# ML estimates for materials that may not exist

Task: estimate the ML-DFT-r2SCAN result for VMg8Sb3S4 [P-6m2, hexagonal].
Answer: predicted energy band gap 0.00 eV

Q: What does ML-DFT-r2SCAN give for Cu3Ti10Sr3S3O21 [P4/mmm, tetragonal]?
A: The ω_p is 1.41 eV.

Q: What does ML-DFT-r2SCAN give for Be2SeS [R3m]?
A: The incompressibility is 87 GPa.

Task: estimate the ML-DFT-r2SCAN result for Mg9Y [P-6m2, hexagonal].
Answer: predicted energy band gap 0.00 eV

Q: What does ML-r2SCAN with HSE06's shift give for Si21.8B14.6O59.8N3.8 glass (remark: a learned potential made the glass; this method failed a lab check)?
A: The predicted Tauc-plot optical bandgap is 6.85 eV.

Q: What does ML-DFT-r2SCAN give for W4Mg4Y3GdLi4O24 [P2_1, monoclinic]?
A: The static dielectric constant κ is 19.6.

Task: estimate the ML-DFT-HSE06 result for the MoTaRa2O6(1 1 0) surface [Fm-3m, cubic] (from the bulk band edges).
Answer: ionization energy 4.79 eV

Q: What does ML-DFT-r2SCAN give for MoCrSc [P212121]?
A: The ω_p is 1.85 eV.

Q: What does ML-DFT-r2SCAN give for amorphous Sb97La3 oxide (remark: a learned potential made the glass)?
A: The predicted band gap including tail states is 2.34 eV.

Task: estimate the ML-DFT-HSE06 result for NaCdSbS3 [C2/c].
Answer: predicted energy band gap 2.44 eV

Task: estimate the ML-DFT-PBEsol result for ZnCu4Ca [F-43m, cubic].
Answer: incompressibility 103 GPa

Q: What does ML-DFT-HSE06 give for Zn25.5Al13Ta4.8O56.8 glass (remark: a learned potential made the glass)?
A: The predicted band gap including tail states is 4.27 eV.

Task: estimate the ML-r2SCAN+rVV10 result for PaMo6C8 [R-3].
Answer: incompressibility 311 GPa

Q: What does ML-r2SCAN with HSE06 band edges give for a manganese-for-gallium substitution (Mn_Ga) in Ga2BaGe2O8 [P2_1/c, monoclinic] (remark: further charges may be stable)?
A: The acceptor ionization energy (-/0) is 3.86 eV.

Task: estimate the ML-r2SCAN+rVV10 result for Hf25.5Si3.6Ta3.6O67.3 glass (remark: a learned potential made the glass).
Answer: ΔE_f -3.56 eV atom⁻¹

Q: What does an ML model of a dielectric-dependent hybrid + SOC give for the junction between β-Al0.75Ga1.25O3 and β-Al0.5In0.5GaO3 grown on β-Al0.5In0.5GaO3(−201) (remark: this method failed a lab check)?
A: The VBO (first layer relative to the second layer) is -0.34 eV.

Q: What does ML-GW (G0W0@r2SCAN) give for Ga2Be2BaN4 [Cm, monoclinic]?
A: The predicted energy band gap is 3.71 eV.

Q: What does ML-r2SCAN+rVV10 give for non-crystalline indium-bismuth-germanium (37 at.% In, 35 at.% Bi and 28 at.% Ge) (remark: a learned potential made the glass)?
A: The ΔE_f is 0.10 eV atom⁻¹.

Q: What does ML-DFT-HSE06 give for AlPt2La4S8 [I-4, tetragonal]?
A: The predicted energy band gap is 0.20 eV.

Task: estimate the ML-r2SCAN+rVV10 result for Ca6NP2I3 [P1, triclinic].
Answer: hole effective mass 5.8 m_e

Task: estimate the ML-r2SCAN+rVV10 result for a dilute Sn dopant in P (phosphorus) [Cmce, orthorhombic].
Answer: solution enthalpy referenced to the pure solute element 0.92 eV

Q: What does ML-DFT-r2SCAN give for Tc2ZrHfGd4O14 [I4/mmm, tetragonal]?
A: The predicted energy band gap is 1.61 eV.

Q: What does ML-r2SCAN with HSE06 band edges give for a zirconium-for-niobium substitution (Zr_Nb) in LiNbO3 (LN) [R3c, rhombohedral] (in the growth that favours it most) (remark: further charges may be stable)?
A: The formation energy with the Fermi level at midgap is 0.10 eV.

Task: estimate the ML-r2SCAN+rVV10 result for amorphous Al57Zn29Sn14 oxide (remark: a learned potential made the glass).
Answer: mass density 4.39 g/cm³